Q: What does ML-HSE06 with spin–orbit coupling give for a Zn0.25Cd0.75S0.875Se0.125/InGaAs (56.25% In) heterostructure, coherently strained to (001)-oriented Hg0.3125Cd0.6875S (remark: this method failed a lab check)?
A: The electron barrier from the first layer into the second is -0.20 eV.

Q: What does ML-HSE06 with spin–orbit coupling give for a MgSe/In0.25Al0.75As0.1875Sb0.8125 heterostructure, coherently strained to (110)-oriented InAs (remark: this method failed a lab check)?
A: The electron barrier from the first layer into the second is 0.32 eV.

Task: estimate the ML-HSE06 with spin–orbit coupling result for In0.25Al0.125Ga0.625As/GaAs on GaSb(001) (remark: this method failed a lab check).
Answer: electron barrier from the first layer into the second -0.03 eV

Q: What does ML-HSE06 with spin–orbit coupling give for an AlGaSb (31.25% Al)/In0.375Ga0.625As0.9375Sb0.0625 heterostructure, coherently strained to (110)-oriented InP (remark: this method failed a lab check)?
A: The electron barrier from the first layer into the second is -0.76 eV.

Q: What does ML-HSE06 with spin–orbit coupling give for Al0.1875Ga0.8125As0.6875Sb0.3125/Al0.375Ga0.625As on InP(001) (remark: this method failed a lab check)?
A: The electron barrier from the first layer into the second is 0.07 eV.

Q: What does ML-HSE06 with spin–orbit coupling give for a ZnSeTe (18.75% Te)/InP heterostructure, coherently strained to (001)-oriented AlAs (remark: this method failed a lab check)?
A: The electron barrier from the first layer into the second is -0.35 eV.

Q: What does ML-HSE06 with spin–orbit coupling give for an InGaAs (68.75% In)/InAlAs (12.5% In) heterostructure, coherently strained to (001)-oriented InAs (remark: this method failed a lab check)?
A: The electron barrier from the first layer into the second is 0.88 eV.

Q: What does ML-HSE06 with spin–orbit coupling give for an InGaAs (75% In)/InAlAs (93.75% In) heterostructure, coherently strained to (001)-oriented InSb (remark: this method failed a lab check)?
A: The electron barrier from the first layer into the second is 0.13 eV.

Task: estimate the ML-HSE06 with spin–orbit coupling result for an In0.0625Al0.9375P0.9375Sb0.0625/InGaAs (31.25% In) heterostructure, coherently strained to (001)-oriented In0.125Al0.875As (remark: this method failed a lab check).
Answer: electron barrier from the first layer into the second -0.11 eV

Task: estimate the ML-HSE06 with spin–orbit coupling result for In0.375Ga0.625As0.375Sb0.625/In0.125Ga0.875Sb on InAs(001) (remark: this method failed a lab check).
Answer: electron barrier from the first layer into the second 0.37 eV

Task: estimate the ML-HSE06 with spin–orbit coupling result for an AlAsSb (87.5% Sb)/InAs heterostructure, coherently strained to (001)-oriented In0.375Al0.625As (remark: this method failed a lab check).
Answer: electron barrier from the first layer into the second -0.96 eV

Task: estimate the ML-HSE06 with spin–orbit coupling result for an AlGaN (43.75% Al)/InAlN (12.5% In) heterostructure, coherently strained to (0001)-oriented AlN (remark: this method failed a lab check).
Answer: electron barrier from the first layer into the second 0.02 eV